Estimates for ideal, clean interfaces

| Compound | Functional | Remark | Interface separation energy [J/m^2] |
|---|---|---|---|
| Cmcm YSi(010) on Pm-3m RbGeI3(110) | ML-estimated r²SCAN+rVV10 | this method failed a lab check: work of separation | 1.28 |
| orthorhombic SrZrO3(101)/orthorhombic PtGeSe(010) interface | ML-estimated r²SCAN+rVV10 | - | 0.69 |
| R-3m Bi2GeTe4(0001) on Cmc21 Ag5SbS4(110) | ML-estimated r²SCAN+rVV10 | - | 0.28 |
| orthorhombic InS(100)/tetragonal Bi2OS2(001) interface | ML-estimated r²SCAN+rVV10 | - | 0.33 |